# Values estimated by a neural network (not calculations)

* Cd4MgSe5 (I-4), (210) surface: ML-DFT-r2SCAN IP 6.09 eV